Formula	Symmetry	Case	Theory	Remark	Trap level E_t − E_v (0/−1) [eV]
NaY₂OsO₆	P2₁/c	vacancy on the O sublattice	ML-r2SCAN with HSE06 band edges	further charges may be stable	2.33